| Compound | Method | Density [g/cm³] |
|---|---|---|
| Ge10Si16Se60S14 glass (at.%) | an ML model of a learned potential | 3.18 |
| SiO2–Al2O3–Y2O3–SrO glass (70.2 mol% SiO2, 13.7 mol% Al2O3, 5.4 mol% Y2O3, 10.7 mol% SrO) | an ML model of a learned potential | 2.81 |